Task: estimate the ML-DFT-r2SCAN result for the K3O3Tc (130) surface (Cmcm).
Answer: IP 2.10 eV

Task: estimate the ML-r2SCAN+rVV10 result for the F2O2Sr2 (001) surface (C2/m).
Answer: IP 5.04 eV

Q: What does ML-DFT-r2SCAN give for the BaCO7Si2 (100) surface (P4bm)?
A: The IP is 6.67 eV.

Task: estimate the ML-r2SCAN+rVV10 result for the (110) surface of K2TeSe2 (Cmc21).
Answer: IP 4.28 eV

Task: estimate the ML-r2SCAN+U result for the (112) surface of SrFe2O4 (P4122).
Answer: IP 4.85 eV

Q: What does ML-DFT-r2SCAN give for the As2Ba5O2 (011) surface (Ima2)?
A: The IP is 2.31 eV.

Task: estimate the ML-r2SCAN+rVV10 result for the Be4MgOS4 (130) surface (I-4).
Answer: IP 6.41 eV

Q: What does ML-DFT-r2SCAN give for the (001) surface of In5S5Cl (P21/m)?
A: The IP is 6.14 eV.

Task: estimate the ML-DFT-r2SCAN result for the LuNaS2 (010) surface (Cm).
Answer: IP 5.33 eV

Task: estimate the ML-r2SCAN+rVV10 result for the As2GeMg2 (0001) surface (P-3m1).
Answer: IP 3.98 eV

Task: estimate the ML-DFT-r2SCAN result for the B3CsO5 (100) surface (P212121).
Answer: IP 5.74 eV

Task: estimate the ML-DFT-r2SCAN result for the (001) surface of Cu3Zn2O5 (P2/m).
Answer: IP 4.63 eV

Q: What does ML-r2SCAN+rVV10 give for the (101) surface of NiMoO4 (C2/m)?
A: The IP is 6.97 eV.

Q: What does ML-r2SCAN+rVV10 give for the (100) surface of C16H14N4O (P21)?
A: The IP is 5.10 eV.

Q: What does ML-DFT-r2SCAN give for the InO4Os (001) surface (Cmmm)?
A: The IP is 5.21 eV.

Q: What does ML-DFT-r2SCAN give for the Ba3NP (110) surface (Pm-3m)?
A: The IP is 1.66 eV.